Estimated by a model fitted to DFT

Crystal; Space group; Case; Functional; Remark; Result
diamond (carbon); -; Mg-Te pair (Mg_C–Te_C); estimated HSE; -; binding energy (positive if they attract) (Mg_C(-2) + Te_C(+1) → Mg_C–Te_C(-1)) 3.99 eV
corundum (aluminum oxide); -; Sr-Cu pair (Sr_Al–Cuᵢ); ML-predicted HSE; -; binding energy (positive if they attract) (Sr_Al(-1) + Cu_i(+1) → Sr_Al–Cu_i(0)) 0.71 eV
wurtzite AlN; P63mc; vacancy of Al next to interstitial Li; ML-HSE; shallow levels aren't counted; transition level above valence band (+1/0) 1.03 eV
zinc-blende indium(III) phosphide; F4̄3m, cubic; Ga-Te pair (Ga_P–Te_P); ML-estimated HSE; -; binding energy (positive if they attract) (Ga_P(-1) + Te_P(+1) → Ga_P–Te_P(0)) 0.35 eV
monoclinic zirconium dioxide; P2₁/c, monoclinic; Ni-Ti pair (Ni_Zr–Ti_Zr); estimated HSE; shallow levels aren't counted; transition level above valence band (0/-1) 1.59 eV
monoclinic hafnia; P2₁/c, monoclinic; Nb-Li pair (Nb_Hf–Liᵢ); ML-predicted HSE; shallow levels aren't counted; transition level above valence band (+1/0) 4.15 eV
α-quartz germania; -; C-vacancy pair (C_Ge–V_O); ML-HSE; shallow levels aren't counted; transition level above valence band (+2/0) 3.4 eV
ordered Hf₀.₅Zr₀.₅O₂; Pc, monoclinic; vacancy-Mn pair (V_O–Mnᵢ), an ordered alloy; ML-HSE; -; binding energy (positive if they attract) (v_O(+2) + Mn_i(+3) → v_O–Mn_i(+5)) -0.25 eV
anatase (titania); -; C-Ge pair (C_O–Ge_Ti); ML-estimated HSE; -; binding energy (positive if they attract) (C_O(+4) + Ge_Ti(0) → C_O–Ge_Ti(+4)) 0.76 eV
hexagonal gallium(III) nitride; -; Ba-Mg pair (Ba_Ga–Mg_Ga); ML-estimated HSE; shallow levels aren't counted; transition level below conduction band (-1/-2) 1.51 eV
ZrSiO4; I41/amd; vacancy of Zr next to interstitial Cr; surrogate HSE; shallow levels aren't counted; transition level above valence band (+1/-1) 2.18 eV
boron nitride; F4̄3m, cubic; F-Zr pair (F_N–Zr_B); ML-estimated HSE; shallow levels aren't counted; transition level above valence band (+3/+2) 2.14 eV
tungstenite (tungsten disulphide); P6₃/mmc, hexagonal; Fe-Mn pair (Feᵢ–Mnᵢ); estimated HSE; -; binding energy (positive if they attract) (between neutral defects) 0.43 eV
InGaZnO4; P2/m; B on Zn's site next to Na on In's site, an ordered alloy; ML-estimated HSE; shallow levels aren't counted; transition level above valence band (+1/0) 0.35 eV
α-quartz silicon dioxide; P3₂21, trigonal; Br-Si pair (Br_O–Siᵢ); estimated HSE; shallow levels aren't counted; transition level above valence band (0/-1) 6.21 eV
diamond-cubic Ge; Fd-3m; As on Ge's site next to interstitial N; ML-predicted HSE; -; binding energy (positive if they attract) (between neutral defects) 0.91 eV